Machine-learning estimates, not calculations

With estimated r²SCAN+rVV10, we obtain for the Cu(111)/MgCO3(10−14) (calcite type) interface (remark: this method failed a lab check: a work of adhesion's change between two substrates) a work of separation W_sep of 0.53 J/m2.
Calculations on Tb(10-11) covered by MoP(10-11) with estimated r²SCAN+rVV10 yield a work of separation W_sep of 3.45 J/m2.
Calculations on NbB(010) covered by NiSb2(101) with estimated r²SCAN+rVV10 yield a work of separation W_sep of 3 J/m2.
Calculations on Ge(100) covered by In(001) with estimated r²SCAN+rVV10 (remark: this method failed a lab check: work of separation) yield a work of separation W_sep of 1.36 J/m2.
Calculations on V3S(100) covered by MoP(10-10) with estimated r²SCAN+rVV10 yield a work of separation W_sep of 3.6 J/m2.
Calculations on Y3TaO7(010) covered by V3Ge(100) with estimated r²SCAN+rVV10 (remark: this method failed a lab check: work of separation) yield a work of separation W_sep of 1.54 J/m2.
With estimated r²SCAN+rVV10, we obtain for HoTe(100) covered by Mo3Al2C(100) a work of separation W_sep of 2.03 J/m2.
Calculations on ScPt3(110) covered by ZrMo2(100) with estimated r²SCAN+rVV10 yield a work of separation W_sep of 5.36 J/m2.
Calculations on C2/m NbTe2(20-1) on P63/mmc Mg(10-11) with estimated r²SCAN+rVV10 yield a work of separation W_sep of 0.98 J/m2.
Calculations on P-6m2 MoP(10-10) on P21 HfZrO4(001) [ferroelectric hafnia (100)] with estimated r²SCAN+rVV10 (remark: this method failed a lab check: work of separation) yield a work of separation W_sep of 0.91 J/m2.
With estimated r²SCAN+rVV10, we obtain for BaMg2As2(0001) covered by NbB2(0001) (remark: this method failed a lab check: work of separation) a work of separation W_sep of 2.13 J/m2.
With estimated r²SCAN+rVV10, we obtain for the Pb(111)/TaSi2(10−11) (C40 type) interface (remark: this method has passed no lab check, and failed one on pairs that react) a work of separation W_sep of 1.48 J/m2.
Calculations on Ia-3 Y2O3(110) on P-43m Cu3VSe4(110) with estimated r²SCAN+rVV10 yield a work of separation W_sep of 0.98 J/m2.
With estimated r²SCAN+rVV10, we obtain for ScNi2(100) covered by AuSn4(010) a work of separation W_sep of 2.7 J/m2.
With estimated r²SCAN+rVV10, we obtain for I4/mmm La2BiO2(101) on Pm-3m TiRu(111) a work of separation W_sep of 2.59 J/m2.
Calculations on Au(111) covered by Ta3AlC2(0001) with estimated r²SCAN+rVV10 yield a work of separation W_sep of 4.02 J/m2.
With estimated r²SCAN+rVV10, we obtain for NdCd(110) covered by Nb(110) a work of separation W_sep of 2.72 J/m2.
Calculations on SnO2(100) covered by HfSi2(010) with estimated r²SCAN+rVV10 (remark: this method failed a lab check: work of separation) yield a work of separation W_sep of 3.44 J/m2.
With estimated r²SCAN+rVV10, we obtain for LiZnP(110) covered by TlBr(110) a work of separation W_sep of 0.81 J/m2.
With estimated r²SCAN+rVV10, we obtain for Pm-3m TiIr3(100) on Fm-3m NaF(100) (remark: this method failed a lab check: work of separation) a work of separation W_sep of 0.5 J/m2.
With estimated r²SCAN+rVV10, we obtain for AlSb(111)B covered by Cd(0001) (remark: this method failed a lab check: work of separation) a work of separation W_sep of 0.94 J/m2.
With estimated r²SCAN+rVV10, we obtain for ThSe(100) covered by LaSb(100) a work of separation W_sep of 0.77 J/m2.
Calculations on Rb2O(110) covered by TiIr3(110) with estimated r²SCAN+rVV10 (remark: this method failed a lab check: work of separation) yield a work of separation W_sep of 1.88 J/m2.
With estimated r²SCAN+rVV10, we obtain for Al(111) covered by La2BiO2(101) a work of separation W_sep of 1.24 J/m2.